# Approximate values from a learned model (not simulated directly)

Sr3TlFe2O8 (Pmm2) by ML-r²SCAN+U -> max. plasma freq. 2.5 eV
Ba₂Ni₂Ga (Fdd2, no. 43) by ML-DFT-r2SCAN -> max. plasma freq. 2.4 eV